Learned estimates of DFT results for materials that may not exist.

[ML-r2SCAN+rVV10 with HSE06 band edges] ML GaS contacted by Ti2CCl2 (remark: this method failed a lab check): ΦBn = 1.1 eV